# A fitted model's guesses for real and hypothetical materials (not first-principles results)

* NbN(100)/single-layer SnSe junction: ML-r²SCAN+rVV10 with HSE06 band edges (remark: this method failed a lab check) electron barrier 0.33 eV
* Pb(100)/single-layer PtTe2 junction: ML-r²SCAN+rVV10 with HSE06 band edges (remark: this method failed a lab check) electron barrier 0.66 eV
* Bi(0001)/single-layer antimonene junction: ML-r²SCAN+rVV10 with HSE06 band edges (remark: this method failed a lab check) electron barrier 0.56 eV
* Ir(100)/single-layer GaSe junction: ML-r²SCAN+rVV10 with HSE06 band edges (remark: this method failed a lab check) electron barrier 1.11 eV
* Pd(111)/single-layer SnS junction: ML-r²SCAN+rVV10 with HSE06 band edges (remark: this method failed a lab check) electron barrier 0.94 eV
* Ag(100)/single-layer PdSe2 junction: ML-r²SCAN+rVV10 with HSE06 band edges (remark: this method failed a lab check) electron barrier 0.68 eV
* monolayer phosphorene on VTe2: ML-r²SCAN+rVV10 with HSE06 band edges (remark: this method failed a lab check) electron barrier 0.96 eV
* W(110)/single-layer PdS2 junction: ML-r²SCAN+rVV10 with HSE06 band edges (remark: this method failed a lab check) electron barrier 1.11 eV
* TaS2/single-layer PtS2 junction: ML-r²SCAN+rVV10 with HSE06 band edges (remark: this method failed a lab check) electron barrier 1.71 eV
* Ru(0001)/single-layer HfSe2 junction: ML-r²SCAN+rVV10 with HSE06 band edges (remark: this method failed a lab check) electron barrier 0.26 eV
* Ni(111)/single-layer ZrSe2 junction: ML-r²SCAN+rVV10 with HSE06 band edges (remark: this method failed a lab check) electron barrier 0.30 eV
* Ag(111)/single-layer arsenene junction: ML-r²SCAN+rVV10 with HSE06 band edges (remark: this method failed a lab check) electron barrier 0.52 eV
* Ag(111)/single-layer InSe junction: ML-r²SCAN+rVV10 with HSE06 band edges (remark: this method failed a lab check) electron barrier 0.14 eV
* Pd(111)/single-layer PtTe2 junction: ML-r²SCAN+rVV10 with HSE06 band edges (remark: this method failed a lab check) electron barrier 1.03 eV
* monolayer PdSe2 on TiC(100): ML-r²SCAN+rVV10 with HSE06 band edges (remark: this method failed a lab check) electron barrier 0.93 eV
* monolayer SnSe on Cu(111): ML-r²SCAN+rVV10 with HSE06 band edges (remark: this method failed a lab check) electron barrier 0.71 eV
* V(110)/single-layer SnSe junction: ML-r²SCAN+rVV10 with HSE06 band edges (remark: this method failed a lab check) electron barrier 0.74 eV
* TiC(100)/single-layer InSe junction: ML-r²SCAN+rVV10 with HSE06 band edges (remark: this method failed a lab check) electron barrier 0.49 eV
* ZrSiSe/single-layer SnSe junction: ML-r²SCAN+rVV10 with HSE06 band edges (remark: this method failed a lab check) electron barrier 1.40 eV
* monolayer WSSe (Se side down) on Fe(110): ML-r²SCAN+rVV10 with HSE06 band edges (remark: this method failed a lab check) electron barrier 0.94 eV
* Mo(110)/single-layer h-BN junction: ML-r²SCAN+rVV10 with HSE06 band edges (remark: this method failed a lab check) electron barrier 2.07 eV
* Ti2CCl2/single-layer SnO junction: ML-r²SCAN+rVV10 with HSE06 band edges (remark: this method failed a lab check) electron barrier 2.63 eV
* Nb(110)/single-layer ZrSe2 junction: ML-r²SCAN+rVV10 with HSE06 band edges (remark: this method failed a lab check) electron barrier 0.35 eV
* monolayer Sb2Te3 on IrTe2: ML-r²SCAN+rVV10 with HSE06 band edges (remark: this method failed a lab check) electron barrier 0.23 eV